Estimates, from a fitted model

Columns: ML-estimated θ_D [K]; ML-estimated formation enthalpy [eV atom⁻¹]; ML-estimated incompressibility [GPa]; ML-estimated highest Γ-point phonon frequency [wavenumbers]; ML-estimated volume per atom [Å³/atom]
CdPtS = 200 -0.50 110 280 18.38
Er2CuB6C3 = 610 -0.45 170 1200 10.01
Cu2Ag3SbO6 = 260 -0.80 100 680 13.06
Co0.79Ga1.21 = 410 -0.29 150 290 13.56
Ba2Cu2SnTe5 = 170 -0.91 33 190 30.9
Ba5Sr2Te6Se = 180 -2.04 34 140 39.6
Pt0.2Al1.8Au = 300 -0.49 130 320 17.24
MnRhSn = 260 -0.39 100 230 18.56